Machine-learning estimates, not calculations

Calculations on substitutional Sc on the Hf sublattice next to Ta replacing a Hf atom in monoclinic HfO2 with ML-estimated HSE06 yield a complex binding energy with E_F at mid-gap of 0.29 eV.